Neural-network predictions for known or invented materials (not simulated directly)

Q: What does ML-r2SCAN+rVV10 give for tetragonal Ba3In2O6(001) covered by orthorhombic gadolinium aluminate (100) (remark: this method failed a lab check)?
A: The work of separation is 1.2 J/m².

Q: What does ML-r2SCAN+rVV10 give for orthorhombic Ca3Ti2O7(100) covered by tetragonal lead fluorobromide (001) (remark: this method failed a lab check)?
A: The work of separation is 0.4 J/m².

Q: What does ML-r2SCAN+rVV10 give for monoclinic gallium(III) selenide (010) covered by rhombohedral MgB9N(0001) (remark: this method failed a lab check)?
A: The work of separation is 1.3 J/m².

Task: estimate the ML-r2SCAN+rVV10 result for tetragonal magnesium fluoride (110) covered by cubic Co2FeAl(100) (remark: this method failed a lab check).
Answer: work of separation 0.7 J/m²

Task: estimate the ML-r2SCAN+rVV10 result for cubic terbium nitride (100) covered by trigonal discandium carbide (0001) (remark: this method failed a lab check).
Answer: work of separation 1.8 J/m²

Q: What does ML-r2SCAN+rVV10 give for tungsten(110) [Im-3m] covered by rhombohedral PdCoO2(01-12), fit 3 (remark: this method failed a lab check)?
A: The work of separation is 3.7 J/m².

Task: estimate the ML-r2SCAN+rVV10 result for cubic rubidium hexachloroplatinate (111) covered by cubic platinum(111) (remark: this method failed a lab check).
Answer: work of separation 0.6 J/m²

Task: estimate the ML-r2SCAN+rVV10 result for cubic platinum diarsenide (110) covered by cubic niobium monoxide (100) (remark: this method failed a lab check).
Answer: work of separation 3.1 J/m²

Q: What does ML-r2SCAN+rVV10 give for hexagonal beryllium oxide (0001)A covered by cubic copper(111) (remark: this method failed a lab check)?
A: The work of separation is 1.1 J/m².

Q: What does ML-r2SCAN+rVV10 give for hexagonal PtSn(10-10) covered by cubic Sc4C3(100) (remark: this method failed a lab check)?
A: The work of separation is 2.4 J/m².

Q: What does ML-r2SCAN+rVV10 give for P-31m CaSb2O6(10-11) on Pca21 ZrO2(110) (remark: this method failed a lab check)?
A: The work of separation is 1.9 J/m².

Q: What does ML-r2SCAN+rVV10 give for Pm-3m BaMoO3(111) on Fd-3m Ca2Nb2O7(110) (remark: this method failed a lab check)?
A: The work of separation is 1.8 J/m².

Q: What does ML-r2SCAN+rVV10 give for orthorhombic silver thiophosphate (110) covered by cubic lanthanum monosulfide (100) (remark: this method failed a lab check)?
A: The work of separation is 1.2 J/m².

Q: What does ML-r2SCAN+rVV10 give for hexagonal pentatitanium trisilicide (0001) covered by cubic niobium(110) (remark: this method failed a lab check)?
A: The work of separation is 4.1 J/m².

Task: estimate the ML-r2SCAN+rVV10 result for monoclinic lutetium niobate (010) covered by trigonal strontium metaantimonate (10-12) (remark: this method failed a lab check).
Answer: work of separation 1.1 J/m²

Task: estimate the ML-r2SCAN+rVV10 result for tetragonal copper indium sulfide (110) covered by monoclinic alumina(100) (remark: this method failed a lab check).
Answer: work of separation 0.4 J/m²

Task: estimate the ML-r2SCAN+rVV10 result for cubic bismuth stannate (110) covered by tetragonal dititanium nitride (110) (remark: this method failed a lab check).
Answer: work of separation 4.9 J/m²

Q: What does ML-r2SCAN+rVV10 give for cubic gallium arsenide (110) covered by hexagonal palladium silicide (0001) (remark: this method failed a lab check)?
A: The work of separation is 1.5 J/m².

Task: estimate the ML-r2SCAN+rVV10 result for cubic aluminum phosphide (100) covered by hexagonal nickel antimonide (0001) (remark: this method failed a lab check).
Answer: work of separation 2.8 J/m²

Q: What does ML-r2SCAN+rVV10 give for orthorhombic Ta5B6(010) covered by rhombohedral Ba2NF(10-14) (remark: this method failed a lab check)?
A: The work of separation is 2.2 J/m².

Q: What does ML-r2SCAN+rVV10 give for hexagonal Hf3Al3C5(0001) covered by orthorhombic barium iodide (001) (remark: this method failed a lab check)?
A: The work of separation is 0.8 J/m².

Task: estimate the ML-r2SCAN+rVV10 result for F-43m AgI(110) on Fddd TiSi2(010), fit 2 (remark: this method failed a lab check).
Answer: work of separation 1.0 J/m²

Q: What does ML-r2SCAN+rVV10 give for monoclinic lanthanum disilicate (001) covered by tungsten(110) [Im-3m], fit 2 (remark: this method failed a lab check)?
A: The work of separation is 1.5 J/m².

Task: estimate the ML-r2SCAN+rVV10 result for cubic Co2FeGa(110) covered by cubic cobalt monosilicide (110) (remark: this method failed a lab check).
Answer: work of separation 4.0 J/m²